Rough figures, taken from calculations and perturbed at random

Crystal; Symmetry; System; Theory; Remark; Result
HfZrO4; Pc; W on Hf's site, an ordered alloy; approximate HSE06; -; ε(+1/0) − E_V 3.52 eV
α-quartz SiO2; -; interstitial K atom and the Mg-on-Si substitution on neighbouring sites; approximate HSE06; "the host may rearrange around Mg_Si–K_i(+1); Mg_Si–K_i(+1) may not be converged"; transition level above valence band (+1/0) 1.82 eV
monoclinic HfO2; P21/c; Sc on the Hf sublattice in the first coordination shell of H at an interstitial site; approximate HSE06; -; (+1/0) level measured from the valence band maximum 0.21 eV
monoclinic ZrO2; P21/c; La_Zr-Si_Zr pair; approximate HSE06; -; 0/-1 level relative to the VBM 1.04 eV
β-Si3N4; -; nearest-neighbour pair of a vacancy left by a missing N atom and one Ti atom in place of a host Si atom; approximate HSE06; -; thermodynamic charge transition level (+3/+1) from the valence band -0.04 eV
HfSiO4; I41/amd; Ti at a site normally held by Hf adjacent to the N-on-O substitution; approximate HSE06; -; transition level above valence band (+2/+1) 1.32 eV
diamond (C); -; S on C's site next to interstitial C; approximate HSE06; "the host may rearrange around S_C–C_i(0); the host may rearrange around S_C–C_i(-1)"; 0/-1 ionization level above the VBM 4.11 eV
4H-SiC; -; Al on Si's site next to C on Si's site; approximate HSE06; -; transition level above valence band (0/-1) 0.11 eV
2H-WSe2; -; V_Se vacancy; approximate HSE06; -; energy of the 0/-1 transition above the valence band top 1.1 eV
Cu2O; Pn-3m; Mg_Cu-H_i pair; approximate HSE06; "the host may rearrange around Mg_Cu–H_i(+1); the host may rearrange around Mg_Cu–H_i(0)"; +1/0 charge-state transition energy above the VBM 0.39 eV
wurtzite GaN; -; Ga monovacancy immediately neighbouring P on the N sublattice; approximate HSE06; "P_N–v_Ga(0) can rearrange into a lower defect; P_N–v_Ga can rearrange into a lower defect"; E(0/-1) − E_VBM 1.65 eV
zinc-blende InP; -; Cd on In's site next to a vacancy of P; approximate HSE06; -; transition level for +2/0 relative to the VBM 0.48 eV
ZrSiO4; I41/amd; P-on-Si substitution as a nearest neighbour of the O monovacancy; approximate HSE06; -; ε(-1/-3) − E_V 5.5 eV
MgO; Fm-3m; Li on Mg's site next to a vacancy of Mg; approximate HSE06; -; transition level above valence band (-1/-2) 1.13 eV
litharge-type SnO; -; complex of In replacing a Sn atom and K substituting for Sn; approximate HSE06; -; thermodynamic 0/-2 level above the valence band 0.14 eV
α-Al2O3; -; nearest-neighbour configuration of C at a site normally held by Al and the Mg_Al substitutional defect; approximate HSE06; -; thermodynamic charge transition level (0/-1) from the valence band 5.51 eV
zinc-blende GaAs; -; Ga in place of one As atom paired with Te at an As site; approximate HSE06; -; transition level for 0/-1 relative to the VBM -0.22 eV
wurtzite AlN; -; Y_Al-N_i pair; approximate HSE06; -; thermodynamic 0/-1 level above the valence band 2.65 eV
SiGe, ordered as zinc blende (the real alloy is random); -; H interstitial beside B replacing a Ge atom; approximate HSE06; -; 0/-2 charge-state transition energy above the VBM 0.58 eV
rhombohedral LaAlO3; R-3c; Mg_Al-V_Al complex; approximate HSE06; the host may rearrange around Mg_Al–v_Al(0); transition level above valence band (0/-2) 1.18 eV
h-BN; P63/mmc; B on N's site next to Mg on B's site; approximate HSE06; B_N–Mg_B(+3) may not be converged; thermodynamic +3/+2 level above the valence band 1.48 eV
orthorhombic Si2N2O; -; O vacancy paired with interstitial H; approximate HSE06; "the host may rearrange around v_O–H_i(-3); at or just beyond a band edge in HSE06"; energy of the -2/-3 transition above the valence band top 7.27 eV
hexagonal La2O3; -; N_O-Sr_La complex; approximate HSE06; the host may rearrange around N_O–Sr_La(+2); +3/+2 level relative to the VBM 1.83 eV
bixbyite In2O3; -; H_i interstitial beside a Mo_In substitution; approximate HSE06; -; (+4/+3) level measured from the valence band maximum 1.28 eV
silicon; -; complex of Ge in place of one Si atom and a Cl atom at an interstitial site; approximate HSE06; at or just beyond a band edge in HSE06; ε(0/-1) referenced to the valence band edge 1.07 eV
β-Ga2O3; -; complex of substitutional zirconium on the gallium sublattice and an oxygen atom at an interstitial site; approximate HSE06; -; thermodynamic charge transition level (+1/-1) from the valence band 2.18 eV